Surrogate-model predictions

estimated r2SCAN+rVV10 run on TaS2(0001) (P63/mmc)/Nb3Se4(11-20) (P63/m) junction finished: work of separation = 0.39 J/m²
estimated r2SCAN+rVV10 run on Ru(0001) on Li2SiO3(100) (lithium metasilicate structure) (remark: this method failed a lab check: a work of adhesion's change between two substrates) finished: work of separation = 0.71 J/m²
estimated r2SCAN+rVV10 run on V(110) on Y2SiO5(−111) (X2 oxyorthosilicate structure) (remark: this method failed a lab check: a work of adhesion's change between two substrates) finished: work of separation = 1.59 J/m²
estimated r2SCAN+rVV10 run on CuAu3(100) (Pm-3m)/HfIr3(110) (Pm-3m) junction finished: work of separation = 3.98 J/m²
estimated r2SCAN+rVV10 run on Fe4N(100) (Pm-3m)/CaF2(110) (Fm-3m) junction (remark: this method failed a lab check: work of separation) finished: work of separation = 1.02 J/m²
estimated r2SCAN+rVV10 run on TaIr3(111) (Pm-3m)/TmTl(111) (Pm-3m) junction finished: work of separation = 3.48 J/m²
estimated r2SCAN+rVV10 run on BiInO3(110) (Pna21)/CuAlO2(01-12) (R-3m) junction finished: work of separation = 0.81 J/m²
estimated r2SCAN+rVV10 run on TaAs2(20-1) (C2/m)/Zr5Al3C(10-10) (P63/mcm) junction finished: work of separation = 2.94 J/m²